A fitted model's guesses for possibly hypothetical materials:

Task: estimate the ML-r2SCAN+rVV10 result for amorphous Hf-Si-Al-La-O-N (cation ratio Hf:Si:Al:La = 48:24:23:5, N/(N+O) = 0.13) (remark: a learned potential made the glass).
Answer: density 6.49 g/cm³